Approximate values from a learned model for possibly hypothetical materials (not first-principles results):

compound & space group & functional & solar energy absorption of an opaque layer [%] \\
\hline
Zn-Ni-Ir compound Zn$_8$Ni$_2$Ir & C2/m, No. 12 & ML-DFT-r2SCAN & 35.8 \\